We used a machine-learned model to estimate what the named method would give for every value below; these are not calculations or measurements. Some random noise has been added.

In ML-HSE06, the incremental interstitial binding energy associated with the vacancy-centred Bi2V cluster in Si (silicon) with one Zr atom in an interstitial position attached (remark: all defects neutral) is about 2.3 eV.
Next is a single Sb atom replacing Si at an interface site in the LaRh₃ (relaxed from COD 1539391)/Si(111) stack (remark: an idealized interface), where ML-r²SCAN puts the best-site segregation energy at -0.8 eV.
Note on Pd replacing Ce adjacent to N at an interstitial site in ceria (cerium(IV) oxide): binding energy of the complex (neutral defects, positive = bound) with ML-HSE06 is about 1.6 eV.
Going by ML-r²SCAN, the relaxed adhesion energy (work per area to split the interface, minimized over which surface keeps the impurity) for In(101) deposited over an amount of C equivalent to 0.42 ML on SiC(11-20) (4H structure) (remark: not checked against measurements) should be 1.3 J m-2.
